ML estimates for real and hypothetical materials.

When Sn on Si's site in La3SnSiSe7 in P63 (in the growth that favours it most) is calculated with ML-r2SCAN+rVV10 with HSE06 band edges (remark: further charges may be stable), the ΔH_f (E_F = E_VBM + E_g/2) is 0.3 eV.
When Li replacing Zn in ordered ZnGeAs1.5P0.5 in C2 (defect formation energy minimized over growth conditions) is calculated with ML-r2SCAN with HSE06 band edges (remark: further charges may be stable), the ΔH_f (E_F = E_VBM + E_g/2) is 0.2 eV.